Task: estimate the ML-r²SCAN result for tetragonal Ta5AlSn2 intermetallic in #140.
Answer: interband ε2 (1.25 eV) 29.0